RbLaNb2O7 (space group P4/mmm)
functional: ML-r2SCAN
incompressibility K: 74 GPa